At the ML-r²SCAN with HSE06 band edges level, TaS2 in contact with Si(111) (remark: this method failed a lab check) shows a Schottky barrier Φn of 0.22 eV.
At the ML-r²SCAN with HSE06 band edges level, PtSn2 in contact with SiGe(001) (remark: this method failed a lab check) shows a Schottky barrier Φn of 0.83 eV.